These calculated values have been blurred a little, so none is exact

{"formula": "4H-CSi", "sg": "P6₃mc, hexagonal", "case": "germanium incorporated on the silicon sublattice neighboring the carbon self-interstitial (Ge_Si–Cᵢ)", "xc": "approximate HSE06", "(0/+) charge transition level above the VBM [eV]": 1.92}